Estimates, from a fitted model

Columns: ML-estimated bandgap [eV]; ML-estimated room-temperature thermal conductivity [W/mK]; ML-estimated Debye temperature [kelvin]; ML-estimated bulk modulus [gigapascals]
MnZn4W2Se4O19: 3.39 1.40 300 54
Bi₂Ir₁.₆Te₀.₄O₇: 0.94 2.30 290 125
monoclinic LiPrGeSe₄ [P2₁]: 2.07 1.02 220 36.0
Al0.575Cu0.59Si0.042Ge0.378S2: 2.62 1.73 350 61
SnBi₂₅O₃₉: 3.06 1.13 240 61
rhombohedral KLaTe₀.₄S₁.₆ [R3̄m]: 3.14 1.96 240 37.4
Cd₃Sc₀.₆₂Sb₁.₃₈S₆: 1.90 0.69 230 47.6
GeS0.3Se0.7 [Pnma]: 1.30 1.46 230 37.9
K2S9Sb2Y2: 2.07 1.20 230 29.6
Bi₂Ni₂S₃O₂: 0.75 1.67 240 71
Cd₀.₉₉Ga₀.₀₁O: 2.53 7.1 340 148
Mg₁.₅Ni₀.₅V₂O₇: 2.35 3.06 550 102
La2Zr1.38Ce0.62O7 [Fd-3m]: 3.45 2.63 440 144
BaAlSbTe₂S₃: 1.64 0.74 200 27.3
RbFeSe₂O₆: 2.61 2.02 270 36.1
BaSiCdO₄: 4.46 2.10 340 87
Cs₃Ta₂Ag₃S₈: 2.73 0.62 150 17.2
Sr₂As₂Se₅: 1.53 0.80 210 33.4
Eu3.93Sc0.07Br6O: 2.77 0.86 170 33.9
Cu2O1.7Pt0.3S2Sr2Zn: 2.32 1.64 290 79
K₀.₄Cs₀.₆EuS₂: 1.87 1.68 210 39.2
EuCu₂Sn₀.₈Ge₀.₂Se₄: 1.57 1.03 210 46.5
ZnSi₀.₅Sn₀.₅As₂: 1.29 4.20 310 71
KGaS2: 3.65 2.77 250 31.5
Li₂KReF₆: 2.68 1.61 320 42.9
ZnNi₂O₄: 1.00 7.2 450 189
EuRbF₄: 4.96 2.41 260 47.5
BiCoO₂.₉₇B₀.₀₃: 1.85 2.63 290 89
Sr2Mg(TeO3)3: 3.82 1.33 300 49.9
BiOCl0.4I0.6 [P4/nmm]: 1.91 0.93 170 43.4
monoclinic BiMnTe₃ [C2/c]: 0.11 1.08 150 29.0
CeClBN₂: 3.01 4.79 360 87